Task: estimate the ML-r2SCAN shifted to the HSE06 gap result for SrZr7O15 (space group P-1).
Answer: refractive index at 589 nm 2.1

Q: What does ML-r2SCAN shifted to the HSE06 gap give for LiEu3ZrO4Cl3 (space group Pmna)?
A: The refractive index at 589 nm is 2.1.

Task: estimate the ML-r2SCAN+U shifted to the HSE06 gap result for triclinic TiZr2AsO6 (space group P1, triclinic).
Answer: refractive index at 589 nm 2.4

Task: estimate the ML-r2SCAN shifted to the HSE06 gap result for rhombohedral YTlIn2O6 (space group R3c, rhombohedral).
Answer: refractive index at 589 nm 2.2

Task: estimate the ML-r2SCAN+U shifted to the HSE06 gap result for NaMn3CrO8 (space group R3m).
Answer: refractive index at 589 nm 2.5

Task: estimate the ML-r2SCAN shifted to the HSE06 gap result for monoclinic B5C2 (space group C2, monoclinic).
Answer: refractive index at 589 nm 2.8

Task: estimate the ML-r2SCAN+rVV10 shifted to the HSE06 gap result for triclinic Si24H24CuN6O8S2 (space group P-1, triclinic).
Answer: refractive index at 589 nm 1.9

Task: estimate the ML-r2SCAN shifted to the HSE06 gap result for Cs4As2S6 (space group C2/m).
Answer: refractive index at 589 nm 2.1

Task: estimate the ML-r2SCAN+U shifted to the HSE06 gap result for FeMn3Sn2(PO4)6 (space group P1).
Answer: refractive index at 589 nm 1.9

Q: What does ML-r2SCAN+rVV10 shifted to the HSE06 gap give for monoclinic C8H10RaN2O7 (space group C2/c, monoclinic)?
A: The refractive index at 589 nm is 1.7.

Q: What does ML-r2SCAN+U shifted to the HSE06 gap give for triclinic KCrV(PO4)2(OH)2 (space group P1, triclinic)?
A: The refractive index at 589 nm is 1.9.

Task: estimate the ML-r2SCAN+rVV10 shifted to the HSE06 gap result for monoclinic SnLa2I8 (space group C2/m, monoclinic).
Answer: refractive index at 589 nm 2.5

Task: estimate the ML-r2SCAN shifted to the HSE06 gap with spin–orbit coupling result for LaBiAu2O2Se2 (space group P4mm).
Answer: refractive index at 589 nm 3.7

Q: What does ML-r2SCAN+rVV10 shifted to the HSE06 gap give for orthorhombic RbHBrCl (space group Ima2, orthorhombic)?
A: The refractive index at 589 nm is 1.6.

Q: What does ML-r2SCAN shifted to the HSE06 gap give for SrBeF4 (space group I41/amd)?
A: The refractive index at 589 nm is 1.4.

Task: estimate the ML-r2SCAN+rVV10 shifted to the HSE06 gap result for Tl2PdWS4 (space group Fddd).
Answer: refractive index at 589 nm 3.5

Task: estimate the ML-r2SCAN shifted to the HSE06 gap result for triclinic CuZnP2O7 (space group P-1, triclinic).
Answer: refractive index at 589 nm 1.7

Q: What does ML-r2SCAN+rVV10 shifted to the HSE06 gap give for triclinic C8H12As6O3 (space group P-1, triclinic)?
A: The refractive index at 589 nm is 2.1.

Task: estimate the ML-r2SCAN shifted to the HSE06 gap result for triclinic Gd2SnGeMo2O10 (space group P-1, triclinic).
Answer: refractive index at 589 nm 2.3

Q: What does ML-r2SCAN shifted to the HSE06 gap give for orthorhombic NaPbPO4 (space group Pna21, orthorhombic)?
A: The refractive index at 589 nm is 1.8.

Q: What does ML-r2SCAN shifted to the HSE06 gap give for triclinic Cd8GaP15 (space group P1, triclinic)?
A: The refractive index at 589 nm is 3.8.

Task: estimate the ML-r2SCAN+U+rVV10 shifted to the HSE06 gap result for rhombohedral K4Ni3F10 (space group R-3, rhombohedral).
Answer: refractive index at 589 nm 1.5

Q: What does ML-r2SCAN shifted to the HSE06 gap give for elpasolite K2NaLuF6?
A: The refractive index at 589 nm is 1.4.

Task: estimate the ML-r2SCAN+rVV10 shifted to the HSE06 gap result for PdPt2Br6O6 (space group P-1).
Answer: refractive index at 589 nm 2.8